Machine-learning estimates, not calculations

| formula | symmetry | case | method | remark | result |
|---|---|---|---|---|---|
| α-aluminium oxide | #167 | Zn_Al-Cl_i pair | ML-HSE06 | - | complex binding energy for Zn_Al⁺¹ + Cl_i⁺¹ → (Zn_Al-Cl_i)⁺² (positive means attraction) 0.63 eV |
| InGaZnO4 | P2/m | Ge on Zn's site next to Si on Ga's site, an ordered alloy | ML-estimated HSE06 | - | complex binding energy for Fermi energy at the valence band edge (positive means attraction) -0.62 eV |
| diamond cubic elemental silicon | #227 | Cu_i-Na_i pair | ML-predicted HSE06 | - | complex binding energy for Cu_i⁺¹ + Na_i⁺¹ → (Cu_i-Na_i)⁺² (positive means attraction) -0.23 eV |
| 4H-carborundum | #186 | Ag_Si-Al_C pair | surrogate HSE06 | - | complex binding energy for Fermi energy at mid-gap (positive means attraction) 1.65 eV |
| wurtzite AlN | P63mc | Ge on Al's site next to interstitial Mn | estimated HSE06 | shallow levels aren't counted | charge-state transition level (+2/+1) referenced to the VBM 2.59 eV |
| C | Fd-3m | Se migration by the vacancy mechanism, diamond-cubic, on C's site, paired with a vacancy of C, charge -1 | ML-r2SCAN | - | migration barrier 8.53 eV |
| hafnium dioxide | #29 | Al_Hf-V_Hf pair | surrogate HSE06 | - | complex binding energy for Al_Hf⁻¹ + V_Hf⁻² → (Al_Hf-V_Hf)⁻³ (positive means attraction) 0.48 eV |
| zinc telluride | #216 | W_i migration, zinc-blende, net charge +6 | ML-estimated r2SCAN | - | migration barrier 1.91 eV |
| β-Ga2O3 | C2/m | B on Ga's site next to interstitial O | ML-estimated HSE06 | shallow levels aren't counted | charge-state transition level (+1/0) referenced to the VBM 1.6 eV |
| wurtzite GaN | P63mc | Mn on Ga's site next to interstitial vanadium (V, which isn't a vacancy) | ML-predicted HSE06 | - | complex binding energy for Fermi energy at mid-gap (positive means attraction) 1.88 eV |
| HfZrO4 | Pc | Y on Hf's site next to interstitial O, an ordered alloy | estimated HSE06 | - | complex binding energy for Y_Hf⁰ + O_i⁺² → (Y_Hf-O_i)⁺² (positive means attraction) 0.67 eV |
| CuAu-I ordered InGaAs2 | #115 | Be_In-Cu_i pair, chemically ordered alloy | estimated HSE06 | - | complex binding energy for Be_In⁻¹ + Cu_i⁺¹ → (Be_In-Cu_i)⁰ (positive means attraction) 0.47 eV |
| monoclinic zirconium oxide | #14 | As_O-Ni_i pair | ML-HSE06 | shallow levels aren't counted | charge-state transition level (+5/+4) referenced to the VBM 1.74 eV |
| quartz (silicon dioxide) | #154 | Ca_Si-N_O pair | surrogate HSE06 | shallow levels aren't counted | charge-state transition level (+1/0) referenced to the VBM 2.38 eV |
| hexagonal germanium oxide | - | La_Ge-Y_Ge pair | estimated HSE06 | shallow levels aren't counted | charge-state transition level (-1/-2) referenced to the VBM 3.05 eV |
| zinc-blende gallium(III) arsenide | - | Ca_Ga-H_i pair | estimated HSE06 | - | complex binding energy for Ca_Ga⁻¹ + H_i⁺¹ → (Ca_Ga-H_i)⁰ (positive means attraction) 0.79 eV |
| cubic BAs | F-43m | Nb on B's site next to Si on As's site | ML-estimated HSE06 | - | complex binding energy for Nb_B⁺² + Si_As⁻¹ → (Nb_B-Si_As)⁺¹ (positive means attraction) 1.23 eV |
| hafnium orthosilicate | #141 | La_Si-P_O pair | ML-predicted HSE06 | shallow levels aren't counted | charge-state transition level (-1/-2) referenced to the VBM 3.98 eV |
| tantalum monocarbide | #225 | Ta-vacancy-assisted migration of Ta-site Pt, rock-salt | ML-predicted r2SCAN | - | migration barrier 4.58 eV |